Q: What does ML-r2SCAN+rVV10 give for BiOCl monolayer on a Rh(100) electrode?
A: The unrelaxed work of adhesion is 0.77 J m⁻².

Task: estimate the ML-r²SCAN result for Nb2LiN3 in I41md.
Answer: incompressibility 245 GPa

Q: What does ML-r²SCAN give for ThAuN in P4/nmm?
A: The average linear thermal expansion coefficient at 300 K is 11.1 10⁻⁶/K.

Task: estimate the ML-r2SCAN with HSE06 band edges result for a H_i center in PbMgO3 in R-3 (in the growth that favours it most) (remark: further charges may be stable).
Answer: formation energy ΔEf with the Fermi level at the center of the bandgap -0.23 eV

Q: What does ML-r²SCAN give for TaTl3O4 in Imm2?
A: The electronic contribution to the dielectric constant is 4.61.

Task: estimate the ML-r2SCAN+U and HSE06 result for SrMn2CoF8 in Ccc2.
Answer: total (electronic + ionic) dielectric constant 9.1

Task: estimate the ML-r2SCAN+rVV10 result for amorphous Sn48Zn25Ga16Al11 oxide (remark: a learned potential made the glass).
Answer: density 5.92 g cm⁻³

Q: What does ML-r²SCAN give for melt-quenched amorphous Al0.43Si0.42Ta0.15Ox (remark: a learned potential made the glass)?
A: The energy of formation is -2.98 eV per atom.

Q: What does ML-r2SCAN+rVV10 give for PbI2 monolayer on a VTe2 electrode?
A: The unrelaxed work of adhesion is 0.20 J m⁻².

Q: What does ML-r²SCAN give for Mg3Sr2O5 in Pmmn?
A: The enthalpy of formation is -2.89 eV per atom.

Q: What does ML-r²SCAN give for a W2IrMo3Nb16Ca2(10-12) slab in P6/mmm?
A: The work function is 3.62 eV.

Q: What does ML-r2SCAN+rVV10 give for R-3m SrCN2(01-12) on Fd-3m YPt2(110) (remark: this method failed a lab check)?
A: The separation work is 1.35 J m⁻².

Q: What does ML-r²SCAN give for a GaB15As8P8(011) slab in C2?
A: The E_surf is 1.64 J m⁻².

Q: What does ML-r2SCAN+rVV10 give for Cs3Lu2Br9 in R3?
A: The enthalpy of formation is -2.14 eV per atom.

Q: What does an ML model of a dielectric-dependent hybrid + SOC give for a β-(Al0.75Ga0.25)2O3/β-Al0.75In0.5Ga0.75O3 heterostructure (substrate: β-Al0.25In0.25Ga1.5O3(010)) (remark: this method failed a lab check)?
A: The valence band offset ΔEv (positive if lower in the second layer) is -0.16 eV.

Q: What does an ML model of a dielectric-dependent hybrid + SOC give for a LaAl0.5Y0.5O3/LaAlO3 heterostructure (substrate: PrScO3(001)) (remark: this method failed a lab check)?
A: The valence band offset ΔEv (positive if lower in the second layer) is -0.20 eV.

Task: estimate the ML-BEEF-vdW, on RPBE's structures result for the (130) surface of Ti4FeN2 in Cmcm.
Answer: energy of adsorption Ead of hydrogen at the BEEF-vdW level -1.08 eV

Task: estimate the ML-r²SCAN result for ZrTi2CaN4 in Imma.
Answer: free-carrier plasma frequency 4.84 eV

Task: estimate the ML model of the study of adsorption in HSE06+D4 (starting from r2SCAN+rVV10's structures) result for the (110) surface of NbIBr3 in Immm.
Answer: energy of adsorption of CO from the D4-corrected HSE06 hybrid functional -0.24 eV

Q: What does ML-r²SCAN give for In3RuY10 in P63/mmc?
A: The electrical resistivity at 300 K is 200 μΩ-cm.

Task: estimate the ML-HSE06 + SOC result for a GaAsP (12.5% P)/SiGe (25% Ge) heterostructure (substrate: Si0.75Ge0.25(001)) (remark: this method failed a lab check).
Answer: valence band offset ΔEv (positive if lower in the second layer) 0.19 eV

Task: estimate the ML-r²SCAN result for V3Bi on amorphous Al2O3 (remark: a learned potential made the glass; this method failed a lab check).
Answer: effective work function (EWF) 4.18 eV

Q: What does ML-r²SCAN give for Pd2Ni3Ga5ZnSc4 in P3m1?
A: The free-carrier plasma frequency is 3.48 eV.

Task: estimate the ML-r²SCAN result for Ca and In on each other's sites in Ca4In6O13 in Iba2 (charge: 0).
Answer: energy cost of swapping two nearby atoms 0.51 eV

Task: estimate the ML-r²SCAN result for melt-quenched amorphous magnesium silicon oxynitride (Mg0.54Si0.46O0.856N0.403) (remark: a learned potential made the glass).
Answer: predicted bandgap with tail states 3.17 eV

Q: What does ML-r2SCAN+rVV10 with HSE06 band edges give for P-3m1 Ge2As2Te5(0001) on R-3m Ba3V2O8(01-12)?
A: The valence band offset ΔEv (positive if lower in the substrate) is 2.57 eV.

Task: estimate the ML-r2SCAN, quasi-harmonic to first order result for GaTi4N2 in I4/mmm.
Answer: r²SCAN orientation-averaged coefficient of linear thermal expansion at 300 K 7.2 10⁻⁶/K

Task: estimate the ML-r²SCAN result for a crystalline HfTl gate on a-Al2O3 (remark: a learned potential made the glass; this method failed a lab check).
Answer: effective work function (EWF) 3.78 eV

Q: What does ML-r2SCAN with HSE06 band edges give for C on Si's site in RuSi in P213 (in the growth that favours it most) (remark: further charges may be stable)?
A: The formation energy ΔEf with the Fermi level at the center of the bandgap is 2.65 eV.

Q: What does ML-r²SCAN give for Ba2ZrTiN4 in P4mm?
A: The shear modulus is 43.4 GPa.

Task: estimate the ML-r²SCAN result for TlTbO3 in Pnma.
Answer: incompressibility 145 GPa

Q: What does ML-r²SCAN give for Ru10Pd5Ti9Zr6 in P4/mmm?
A: The free-carrier plasma frequency is 3.23 eV.